Machine-learning estimates, not calculations

θ-Al2O3, Al-site Na neighboring Al-site Zn | ML-predicted HSE | binding energy (positive if they attract) (Na_Al(0) + Zn_Al(0) → Na_Al–Zn_Al(0)): 0.62 eV
wurtzite AlN [P63mc], Cd on Al's site next to interstitial H | estimated HSE | binding energy (positive if they attract) (between neutral defects): 4.38 eV